These calculated values have been blurred a little, so none is exact

{"compound": "monoclinic Ga2O3", "system": "Ga interstitial", "method": "approximate DFT-HSE06", "(3+/+) CTL above the VBM [eV]": 3.64}